Approximate values: calculated results with some random noise added.

The entry for a Σ11(113) grain boundary in Cu with C at interstitial site 1 (3-fold supercell) records the approximate r²SCAN (VASP, on a learned potential's structure, cutoff ev: 450, mesh ang: 32) per-defect segregation energy as about -0.7 eV.
What does approximate PBE0 give for the complex binding energy (positive = bound) for (F_O-N_O)⁺⁴ from F_O⁺¹ + N_O⁺³ of nitrogen substituting for oxygen paired with fluorine substituting for oxygen in magnesium oxide (remark: F_O–N_O(+4) may not be converged)? about -1.04 eV.
This section concerns a Pt₇Cu/Ge(110) Schottky contact (remark: this method failed its lab check), whose n-SBH in approximate r²SCAN with HSE06 band edges is about 0.63 eV.
Using approximate DFT-HSE06, we find that the complex binding energy (positive = bound) for neutral pair from neutral constituents for a vacant silicon site paired with a vacant nitrogen site in sinoite (disilicon dinitride oxide) (remark: v_N–v_Si can rearrange into a lower defect; v_N(0) can rearrange into a lower defect; v_N can rearrange into a lower defect; v_Si can rearrange into a lower defect) is about 4.66 eV.
If approximate HSE06 + SOC is used for the AlGaAs (Al content 62.5%)/AlGaAs (Al content 93.75%) heterojunction on GaAs(001), the resulting band offset VBM(Al₀.₆₂₅Ga₀.₃₇₅As) − VBM(Al₀.₉₃₇₅Ga₀.₀₆₂₅As) is about 0.1 eV.
For a Ru(112̄0) contact to PtSe₂ monolayer (remark: the sheet didn't stay whole), the work per unit area to rigidly separate the interface expected from approximate r²SCAN+rVV10 is about 4.38 J m-2.
Using approximate DFT-r2SCAN, we find that the minimum energy found with respect to the nearest pair for charge +1 and defect–defect distance 4.6 Å for As on Si's site next to Sn on Ge's site in zinc-blende SiGe (F-43m, an ordered alloy) (remark: As_Si–Sn_Ge(+1) can rearrange into a lower defect) is 0.00 eV.
Our approximate DFT-r2SCAN estimate of the activation barrier for 3D migration (upper bound) for diffusion of the As_Si-Va_Si complex in C54 titanium disilicide is 1.1 eV.
The entry for C in place of Ge or Si at the interface of Si on Si0.75Ge0.25(001) (0.41×10¹⁴ per cm²) (remark: the alloy is an ordered stand-in) records the approximate DFT-r2SCAN E(impurity at interface) − E(impurity in bulk Si) as -0.05 eV.
Estimated band offset VBM(MoSeS) − VBM(PdS₂) for PdS2 on MoSeS (remark: this method failed a lab check: barrier for holes) (approximate r²SCAN+rVV10 with HSE06 band edges): about 0.43 eV.
